Throughout this document, values are a machine-learned model's estimates of what the named functional would produce, not calculations or measurements. Some random noise has been added.

With exchange and correlation described by ML-HSE06 hybrid DFT, the pairing energy (positive = bound) for neutral pair from neutral constituents for the complex formed by Cu in an interstitial position and Na in an interstitial position (Cuᵢ–Naᵢ) in zinc-blende SiGe (an ordered alloy) is 0.94 eV.
We report the ML-r2SCAN meta-GGA separation energy per unit area (after relaxation, impurity kept on the side that minimizes the energy) for the In(101)/Ta-terminated TaN(0001) (tungsten carbide type) interface after the addition of B at 0.43 monolayer coverage (remark: not checked against measurements) as about 3.13 J/m^2.
In the ML-r2SCAN meta-GGA description of Al(001) on B-terminated aluminium diboride-structured AlB2(0001) with 3.2 atoms of O per square nanometre where the two meet (remark: not checked against measurements), the film-substrate work of separation (including relaxation, with the impurity remaining on the surface where it is more stable) is 2.4 J/m^2.
Based on ML-r2SCAN+rVV10, the relaxed separation work for Pb(001) on TaN(110) (rock salt type) with a sheet density of 1.0e15 S atoms per cm² trapped beneath the film (remark: this method has passed no lab check, and failed one on pairs that react) is estimated at about 0.68 J/m^2.
Method: ML-HSE06 hybrid DFT; property: complex binding energy (neutral defects, isolated defects minus complex); structure: the complex formed by the Nb interstitial and a B atom occupying a Zr lattice site (Nb_i–B_Zr) in monoclinic ZrO2; value: 6.5 eV.
For B on the Si sublattice at the junction of Sn and Si(110) (remark: an idealized interface), we find the ML-r2SCAN meta-GGA interfacial dopant segregation energy to be -0.5 eV.
The ML-r2SCAN+rVV10 prediction for the work of adhesion (energy per area to part the interface into relaxed surfaces, leaving the impurity where the energy is lower) of the Co(0001)/rock salt-structured BaO(001) junction incorporating 3.9 atoms of C per square nanometre (remark: this method failed a lab check: a work of adhesion's change between two substrates) is about 1.6 J/m^2.
Result for the nearest-neighbour pair of the Pd_Mo substitutional defect and the C adatom in single-layer MoS2, ML-HSE06 hybrid DFT level, pair dissociation energy (energy needed to split the neutral pair into isolated neutral defects): about 1.7 eV.
This section concerns Ni on Ge's site next to interstitial Cr in diamond-cubic Ge (Fd-3m), whose complex binding energy for neutral pair from neutral constituents (positive means attraction) in ML-HSE06 hybrid DFT is 1.6 eV.
The ML-HSE06 hybrid DFT result for the binding energy for neutral defects (energy released on pairing) of a defect pair of a hydrogen-for-germanium substitution and an interstitial nickel atom (H<sub>Ge</sub>–Ni<sub>i</sub>) in zincblende SiGe (compositionally ordered alloy) is 3.5 eV.
For a defect pair of Ru substituting for Ge and an interstitial O atom in zinc-blende SiGe (an ordered alloy), we find the ML-HSE06 hybrid DFT binding energy (positive if they attract) (between neutral defects) to be about 0.42 eV.
The complex binding energy for neutral defects (energy released on pairing) obtained with ML-HSE06 hybrid DFT for Sr on Si's site next to interstitial Zr in zinc-blende SiGe (F-43m, an ordered alloy) is 3.0 eV.
Based on ML-HSE06 hybrid DFT, the binding energy (positive if they attract) (between neutral defects) for a pair made of gold at the germanium position and fluorine at the germanium position in zinc-blende SiGe (an ordered alloy) is estimated at about 1.6 eV.
With exchange and correlation described by ML-r2SCAN meta-GGA, the interfacial segregation energy for Cu at an interstitial site in the interfacial region of Lu5Si3/Si(001) (remark: an idealized interface) is about -1.48 eV.
[ML-HSE06 hybrid DFT] The association energy for neutral pair from neutral constituents (positive means attraction) for a Ti substitutional next to an interstitial Pt atom in diamond-cubic Ge is 2.2 eV.
